Compound, Symmetry, Method, Largest piezoelectric shear constant d [pC/N]
BiCuFe₂O₄, P1, ML-r2SCAN, 54
BeAg₂SiS₄, Pmn2₁, ML-r2SCAN, 9.6
In₂CdSe₃S, P1, ML-r²SCAN+rVV10 and r²SCAN, 13.2
AlCoSm₃S₇, P6₃, ML-r²SCAN and HSE06, 19.1
PtPb₁₅O₁₇, Pmm2, ML-r²SCAN+rVV10 and r²SCAN, 8.6
InMgO3, R3, ML-r2SCAN, 8.1
C₆H₁₅ClV₃NaO₃, P31c, ML-r²SCAN+rVV10 and r²SCAN, 7.9
HgAs₂, P4₃2₁2, ML-r2SCAN, 2.84
Ga₂Mn₂O₅, Ima2, ML-r²SCAN+U and HSE06, 9.1
Ca₂P₆O₁₁, P1, ML-r2SCAN, 19.5
TiNbAs₃O₁₂, R3c, ML-r2SCAN, 3.6
In₅AgS₈, P4̄2m, ML-r²SCAN+rVV10 and r²SCAN, 16.0